Estimated by a model fitted to DFT

compound & system & functional & remark & position of the 0/-1 level above the VBM [eV] \\
\hline
wurtzite AlN & nearest-neighbor pair of titanium replacing an aluminum atom and cadmium at an aluminum site & surrogate HSE06 & shallow levels aren't counted & 4.11 \\